{"formula": "CdBaGeSe4", "sg": "Ama2", "xc": "ML-r2SCAN+rVV10", "hole mass [m_e]": 1.01}
{"formula": "NaTlAl2Cl8", "sg": "P3112", "xc": "ML-r2SCAN+rVV10", "hole mass [m_e]": 6.1}
{"formula": "Sr4ZrCu4Se5S3", "sg": "P1", "xc": "ML-r2SCAN+rVV10, averaged at 300 K", "mean hole mass [mₑ]": 1.36}
{"formula": "TlAc4AsS2O14", "sg": "P-1", "xc": "ML-r2SCAN meta-GGA", "hole mass [m_e]": 5.1}
{"formula": "PrNd2Cl2O3F", "sg": "Pca21", "xc": "ML-r2SCAN meta-GGA", "hole mass [m_e]": 2.62}
{"formula": "Pt2Y2O7", "sg": "P2", "case": "carriers: holes", "xc": "ML-HSE06 with spin-orbit coupling where it matters, averaged at 300 K", "mean hole mass in HSE06 [mₑ]": 2.70}
{"formula": "Bi2Cu9Na3K12H6", "sg": "C2/c", "xc": "ML-r2SCAN+rVV10", "hole mass [m_e]": 4.2}
{"formula": "MgWSiN4", "sg": "R3", "xc": "ML-r2SCAN meta-GGA", "hole mass [m_e]": 3.19}